Estimates from a network trained on simulations:

At the ML-r2SCAN level, tetragonal Ba3Rh7Si2 in P4/mmm, no. 123 shows a real permittivity ε′ at 633 nm of -1.6.

At the ML-r2SCAN level, Ca3Pt8W in R3m shows a real permittivity ε′ at 633 nm of -4.1.

According to ML-r2SCAN, orthorhombic Ti5W3 in Pmm2, no. 25 has a real permittivity ε′ at 633 nm of -1.2.

According to ML-r2SCAN, trigonal CaIn6Bi3Ir3Pd in P-3m1, no. 164 has a real permittivity ε′ at 633 nm of -2.1.

According to ML-r2SCAN, tetragonal Sc5Ti5Si3Ge2N5 in I4/mmm, no. 139 has a real permittivity ε′ at 633 nm of 3.6.

According to ML-r2SCAN, orthorhombic NbNiIrPt in Pmmm, no. 47 has a real permittivity ε′ at 633 nm of 12.4.

At the ML-r2SCAN level, rhombohedral Sc2Ta2NbC5 in R3m, no. 160 shows a real permittivity ε′ at 633 nm of 7.5.

At the ML-r2SCAN level, tetragonal CaHf2AlN in P4/mmm, no. 123 shows a real permittivity ε′ at 633 nm of 11.2.

According to ML-r2SCAN, tetragonal YScMgNi in P4mm, no. 99 has a real permittivity ε′ at 633 nm of -2.7.

According to ML-r2SCAN+rVV10, rhombohedral YLaSb2 in R-3m, no. 166 has a real permittivity ε′ at 633 nm of 8.3.

According to ML-r2SCAN, orthorhombic La2Rh2In in Cmce, no. 64 has a real permittivity ε′ at 633 nm of 2.5.

According to ML-r2SCAN, tetragonal Mg2Pt2AgZn5 in P4/mbm, no. 127 has a real permittivity ε′ at 633 nm of -18.7.